Yb₆Zr₄Si₂Ni₉ (Imma) by ML-r2SCAN -> phonon-limited resistivity at 300 K 75 μΩ cm